Estimated by a model fitted to DFT

## MgO (Fm-3m), Sc on Mg's site next to interstitial Co
ML-DFT-HSE06 results
binding energy (positive if they attract) (Sc_Mg(+1) + Co_i(-1) → Sc_Mg–Co_i(0)): 0.98 eV

## gallium nitride (GaN), pair made of a Li interstitial defect and a F interstitial defect (Li_{i}–F_{i})
ML-estimated DFT-HSE06 results
binding energy (positive if they attract) (between neutral defects): 3.43 eV

## zinc-blende GaAs (F-43m), Mo on Ga's site next to Se on As's site
ML-estimated DFT-HSE06 results
binding energy (positive if they attract) (Mo_Ga(0) + Se_As(+1) → Mo_Ga–Se_As(+1)): 0.27 eV

## molybdenite (molybdenum disulphide) (No. 194), pair made of a Cr interstitial defect and a vacant Mo site (Cr_{i}–Va_{Mo})
ML-predicted DFT-HSE06 results
binding energy (positive if they attract) (v_Mo(-1) + Cr_i(+1) → v_Mo–Cr_i(0)): 2.97 eV

## monoclinic ZrO2 (P21/c), vacancy of O next to interstitial Fe
ML-estimated DFT-HSE06 results
binding energy (positive if they attract) (v_O(+2) + Fe_i(+1) → v_O–Fe_i(+3)): 0.07 eV

## aluminum nitride (AlN), pair made of Se incorporated on the N sublattice and B incorporated on the Al sublattice (SeN–BAl)
ML-estimated DFT-HSE06 results
binding energy (positive if they attract) (Fermi level at the valence band's top): 1.06 eV

## 3C-silicon carbide, pair made of a Cu interstitial defect and Sc incorporated on the Si sublattice (Cu_{i}–Sc_{Si})
ML-DFT-HSE06 results
binding energy (positive if they attract) (Sc_Si(0) + Cu_i(+1) → Sc_Si–Cu_i(+1)): 0.83 eV

## diamond cubic Si (Fd-3m), Ca on Si's site next to interstitial O
ML-estimated DFT-HSE06 results
binding energy (positive if they attract) (between neutral defects): 1.16 eV

## ferroelectric orthorhombic hafnia, pair made of Ti incorporated on the Hf sublattice and Ta incorporated on the Hf sublattice (TiHf–TaHf)
ML-DFT-HSE06 results
binding energy (positive if they attract) (Ta_Hf(-1) + Ti_Hf(-2) → Ta_Hf–Ti_Hf(-3)): -0.1 eV

## ordered Hf0.5Zr0.5O2 (No. 7), pair made of Li incorporated on the Hf sublattice and La incorporated on the Hf sublattice (LiHf–LaHf), ordered alloy
ML-estimated DFT-HSE06 results
binding energy (positive if they attract) (Fermi level at mid-gap): -0.19 eV

## alpha-quartz silica (No. 154), pair made of Na incorporated on the Si sublattice and Ga incorporated on the O sublattice (NaSi–GaO)
ML-predicted DFT-HSE06 results
binding energy (positive if they attract) (Ga_O(+3) + Na_Si(0) → Ga_O–Na_Si(+3)): 8.75 eV

## indium phosphide (InP), pair made of Sc incorporated on the In sublattice and C incorporated on the P sublattice (ScIn–CP)
ML-DFT-HSE06 results
binding energy (positive if they attract) (between neutral defects): 0 eV

## diamond (carbon), pair made of Ge at a substitutional site and Cl at a substitutional site (GeC–ClC)
surrogate DFT-HSE06 results
binding energy (positive if they attract) (Cl_C(0) + Ge_C(0) → Cl_C–Ge_C(0)): 0.55 eV

## rhombohedral LAO, pair made of Be incorporated on the La sublattice and an Al antisite on the La site (BeLa–AlLa)
ML-predicted DFT-HSE06 results
binding energy (positive if they attract) (Al_La(0) + Be_La(-1) → Al_La–Be_La(-1)): 0.33 eV

## α-aluminum oxide, pair made of a Cu interstitial defect and Ti incorporated on the Al sublattice (Cu_{i}–Ti_{Al})
ML-DFT-HSE06 results
binding energy (positive if they attract) (between neutral defects): 2.78 eV